Values estimated by a neural network for known or invented materials (not calculations).

Within ML-r2SCAN+rVV10, amorphous Si48Ta28Hf17Zn7 oxide (remark: a learned potential made the glass) is found to have a density of 5.07 g/cm³.

Within ML-r2SCAN+rVV10, amorphous Al61Si26La13 oxynitride with 50% N (remark: a learned potential made the glass) is found to have a density of 3.67 g/cm³.

amorphous Co57Te19Hf17Si7 was studied in ML-DFT-r2SCAN (remark: a learned potential made the glass), where its density equals 9.54 g/cm³.

amorphous Bi89Na7Zr4 oxide was studied in ML-r2SCAN+rVV10 (remark: a learned potential made the glass), where its density equals 8.00 g/cm³.

Within ML-r2SCAN+rVV10, glassy Al9Ge56S35 (at.%) (remark: a learned potential made the glass) is found to have a density of 3.97 g/cm³.

Within ML-r2SCAN+rVV10, glassy (Al2O3)0.385(SiO2)0.519(B2O3)0.096 (remark: a learned potential made the glass) is found to have a density of 2.58 g/cm³.

Within ML-r2SCAN+rVV10, amorphous Hf67Sc33 oxide (remark: a learned potential made the glass) is found to have a density of 7.88 g/cm³.

Within ML-r2SCAN+rVV10, glassy (Nb2O5)0.786(ZrO2)0.214 (remark: a learned potential made the glass) is found to have a density of 4.30 g/cm³.